the CdSe0.3125Te0.6875/MgTe heterojunction (substrate: Zn0.125Cd0.875Te(001)) was studied in ML-HSE06 with spin–orbit coupling (remark: this method failed a lab check), where its VBM of CdSe0.3125Te0.6875 relative to MgTe equals 0.56 eV.

Within ML-DFT-HSE06, BaLi2U2S7 (space group I4/mmm) is found to have an estimated VBM–CBM gap of 1.96 eV.

zinc iron cobalt silicide (ZnFeCoSi) (space group Pm-3m, No. 221) was studied in ML-DFT-r2SCAN, where its shear modulus of elasticity equals 110 GPa.

Within ML-r²SCAN+rVV10, the (0001) facet of tin rhenium chloride (SnReCl6) (space group P-3, No. 147) is found to have a valence band maximum below the vacuum level of 6.47 eV.